To the reader: each result here is what a machine-learned model estimates the named functional would give, not a calculation or measurement. Some random noise has been added.

The ML-HSE06 data give the interstitial detachment energy (cost of moving the added interstitial far from the cluster, all species neutral) for an extra Mn atom between lattice sites trapped by a vacancy whose nearest neighbours include one B in Ge (Fd-3m) as about 4.3 eV.
According to ML-HSE06, the pair binding strength (energy by which the neutral pair lies below its separate neutral constituents) for the 1NN complex of one Pd atom in place of a host Si atom with a single Ti interstitial in silicon equals 1.65 eV.
For the pair binding strength (energy by which the neutral pair lies below its separate neutral constituents) of a defect pair in SiGe, ordered as zinc blende (the real alloy is random) with Cu at an interstitial site next to the Cr_Si substitutional defect, ML-HSE06 yields 1.74 eV.
Question: For a single Si vacancy as a nearest neighbour of Fe substituting for Si in SiGe, what is the binding energy (cost of moving the two defects far apart, all species neutral) in ML-HSE06? Answer: 1.1 eV.
When the Se-on-Ge substitution immediately neighbouring a single Pt atom replacing Ge in germanium is treated with ML-HSE06, the complex binding energy (sum of the two neutral formation energies minus that of the neutral pair) is about 1.6 eV.
The binding energy (drop in energy from two distant neutral defects to one neutral pair) for Ge (Fd-3m) containing the F interstitial and substitutional Co on the Ge site as nearest neighbours, according to ML-HSE06, is 1.1 eV.
System: one Li atom in an interstitial position and one Au atom in place of a host Si atom in adjacent positions in the SiGe lattice; functional: ML-HSE06; pairing energy (isolated neutral defects minus neutral pair, positive if bound): 1.91 eV.
The ML-HSE06 neutral complex binding energy for an extra Fe atom between lattice sites paired with the As-on-Ge substitution at nearest-neighbour distance in SiGe is 0.4 eV.
For a complex of W on a host lattice site and a substitutional Co atom at nearest-neighbour separation in silicon, we find the ML-HSE06 neutral binding energy (referenced to the two isolated neutral defects, positive if pairing is favoured) to be about 1.73 eV.
Going by ML-HSE06, the interstitial trapping energy (energy before capture minus energy after, neutral charge states throughout) for the Ru interstitial trapped by the vacancy-dopant cluster B3V in Ge (Fd-3m) should be 4.1 eV.
With exchange and correlation described by ML-HSE06, the total cluster binding energy for the ZnB2V cluster in germanium (remark: all defects neutral) is 1.36 eV.
